Machine-learning estimates, not calculations

formula; space group; case; functional; E_bind (isolated defects minus complex) for As_O^+ + Sc_Hf^- ⇌ (As_O-Sc_Hf)^0 [eV]
HfO2 (hafnium dioxide); Pca21; (As_O–Sc_Hf) defect complex; ML-predicted HSE06 hybrid DFT; 0.54